Pt9SbAl2 (P4/mmm) by ML-r2SCAN → interband ε2 at 0.75 eV 20.2
Mg6AuAl5 (No. 65) by ML-r2SCAN → interband ε2 at 0.75 eV 50.6
CoPd3Cu2 (No. 123) by ML-r2SCAN → interband ε2 at 0.75 eV 49.3
La2Ir4Si3P (No. 115) by ML-r2SCAN → interband ε2 at 0.75 eV 32.9